Predictions of a model fitted to DFT for real and hypothetical materials (not calculations):

Calculations on the B_i defect in Cu3B2O6 [R-3c] (growth conditions giving the lowest defect formation energy) with ML-r²SCAN with HSE06 band edges (remark: further charges may be stable) yield a formation energy E_f of the defect with charge +2 for a Fermi level at the top of the valence band of 0.89 eV.

Calculations on the As_Al defect in Al4SbAs3 [P-43m] (growth conditions giving the lowest defect formation energy) with ML-r²SCAN+rVV10 with HSE06 band edges (remark: further charges may be stable) yield a formation energy E_f of the defect with charge +2 for a Fermi level at the top of the valence band of 1.36 eV.

With ML-r²SCAN with HSE06 band edges, we obtain for interstitial O in NaNdMo2O8 [Pbcn] (in the growth that favours it most) (remark: further charges may be stable) a formation energy E_f of the defect with charge +2 for a Fermi level at the top of the valence band of -0.01 eV.

With ML-r²SCAN with HSE06 band edges, we obtain for a vanadium substitutional on Mg in Nb4Mg2K2O13 [C2/m] (growth conditions giving the lowest defect formation energy) (remark: further charges may be stable) a formation energy E_f of the defect with charge +2 for a Fermi level at the top of the valence band of -5.76 eV.